Estimated by a model fitted to DFT

When P6/mmm TaB2(10-11) on Pnma GeSe(100) is calculated with surrogate r2SCAN+rVV10 (remark: this method failed a lab check: work of separation), the work of separation (WoS) is 0.9 J m⁻².
When Fe(110)/SiC(10−10) (4H structure) is calculated with surrogate r2SCAN+rVV10 (remark: this method failed its lab check), the interfacial cleavage energy is 3.7 J m⁻².
When tetragonal Hf<sub>5</sub>Te<sub>4</sub>(110) on a rhombohedral Sb<sub>2</sub>Te<sub>3</sub>(0001) substrate is calculated with surrogate r2SCAN+rVV10 (remark: this method failed a lab check: work of separation), the work of separation (WoS) is 0.6 J m⁻².
We ran surrogate r2SCAN+rVV10 on cubic LuPd(100) on a cubic LaSe(100) substrate and found that its work of separation (WoS) is 1.5 J m⁻².
We ran surrogate r2SCAN+rVV10 on cubic HfMo<sub>2</sub>(100) on a monoclinic BeP<sub>2</sub>(110) substrate (remark: this method failed a lab check: work of separation) and found that its work of separation (WoS) is 3.6 J m⁻².
When Fm-3m Pt(100) on R3c ZnSnO3(11-20) is calculated with surrogate r2SCAN+rVV10 (remark: this method failed a lab check: work of separation), the work of separation (WoS) is 1.9 J m⁻².
We ran surrogate r2SCAN+rVV10 on orthorhombic Y<sub>3</sub>Ge<sub>4</sub>(001) on a trigonal Sc<sub>2</sub>C(01-11) substrate and found that its work of separation (WoS) is 1.9 J m⁻².
We ran surrogate r2SCAN+rVV10 on hexagonal Ta<sub>2</sub>AlC(0001) on a tetragonal FePt(001) substrate and found that its work of separation (WoS) is 6 J m⁻².